Q: What does ML-r2SCAN+rVV10 give for the (100) surface of Tl2Te3 [C2/c] (from the bulk band edges)?
A: The ionization energy is 4.6 eV.

Q: What does ML-r2SCAN+rVV10 give for CsLaP2Se6 [P21/c]?
A: The predicted band gap is 2.4 eV.

Task: estimate the ML-r2SCAN+rVV10 result for Ir(111) on SrMoO4(112) (scheelite structure) (remark: this method failed a lab check).
Answer: work of separation 0.8 J/m²

Q: What does ML-r2SCAN with HSE06 band edges give for GaP(001) with a Hf5Si3 overlayer (remark: this method failed a lab check)?
A: The electron barrier is 1.1 eV.

Task: estimate the ML-r²SCAN result for PdPS [P213].
Answer: phonon-limited resistivity at 300 K 59 μΩ cm

Q: What does ML-r2SCAN+U give for Mg4NiO5 [R-3m] (at a temperature of 300 K)?
A: The isotopically pure lattice thermal conductivity is 25 W/(m K).

Q: What does ML-r2SCAN+rVV10 with HSE06 band edges give for I41/amd WB(001) on C2/c Lu2SiO5(11-1) (remark: this method failed a lab check)?
A: The electron barrier is 2.6 eV.

Q: What does ML-r²SCAN give for melt-quenched amorphous 63.9TiO2–27.2Y2O3–8.8Nb2O5 (mol%) (remark: a learned potential made the glass)?
A: The static dielectric constant is 25.

Q: What does an ML model of the study of adsorption in HSE06+D4 (starting from r2SCAN's structures) give for the (100) facet of LaCuBr4 [I41/a]?
A: The adsorption energy of F by HSE06+D4 is 0.4 eV.

Q: What does ML-RPBE give for the (01-18) facet of KBaGa2SbPd [R3m]?
A: The adsorption energy of CO by RPBE is -0.6 eV.

Task: estimate the ML-r2SCAN+rVV10 result for melt-quenched amorphous 73.4HfO2–26.6Ta2O5 (mol%) (remark: a learned potential made the glass).
Answer: Young's modulus 125 GPa

Q: What does ML-r²SCAN give for P in Al at 700 K?
A: The free energy of segregation to grain boundaries is -0.6 eV.

Task: estimate the ML-r²SCAN result for Ti4Ni3As [P2].
Answer: plasma frequency 1.8 eV

Task: estimate the ML-r²SCAN result for Sr4Al6O12Se [I-43m].
Answer: electron effective mass 0.4 electron masses

Task: estimate the ML-r2SCAN+rVV10 result for the (100) facet of A15 Ta3Pt.
Answer: work function 4.4 eV

Task: estimate the ML model of the study of a defect (r2SCAN+rVV10, against HSE06's band edges, with one trapped carrier's self-interaction removed) result for Mg on In's site in InOBr [Pmmn] (remark: further charges may be stable).
Answer: defect's formation energy in mid-gap, under the growth that favours it 1.4 eV